Neural-network predictions for possibly hypothetical materials (not simulated directly)

Compound & Symmetry & Theory & ρ(300 K) [μΩ·cm] \\
\hline
La-Zn-Ga-Ni compound La10Zn6Ga7Ni3 & P2/m & ML-PBEsol & 170 \\
Th3Ag16Te4S3 & Cm & ML-r²SCAN & 65 \\
Ga-Au compound GaAu & P4/mmm & ML-PBEsol + spin-orbit coupling & 12 \\
Nb-W-Ir compound NbW4Ir5 & P4/mmm & ML-r²SCAN & 9 \\
Y-Co compound YCo & Pm-3m & ML-r²SCAN & 14 \\
Sr2La3Bi2Pd2Rh & Pmc21 & ML-PBEsol + spin-orbit coupling & 114 \\
SnTe2 & P-3m1 & ML-PBEsol + spin-orbit coupling & 61 \\
SrAg10Ga2 & Fmmm & ML-PBEsol & 12 \\
La-Zn compound LaZn & Pm-3m & ML-r²SCAN & 60 \\
Ti8VSi2 & C2/m & ML-r²SCAN & 190 \\
Mg2AgAu & P4/mmm & ML-PBEsol + spin-orbit coupling & 6 \\
Li-Zn compound LiZn3 & R32 & ML-PBEsol & 9 \\
W-Bi compound W3Bi & I4/mmm & ML-r²SCAN & 30 \\
lanthanum gold boride LaAu4B & Pc & ML-r²SCAN & 49 \\
MgCoP2PdSe & F-43m & ML-r²SCAN & 55 \\
lanthanum protactinium titanium arsenide La5Pa3Ti16As12 & P-62m & ML-PBEsol & 124 \\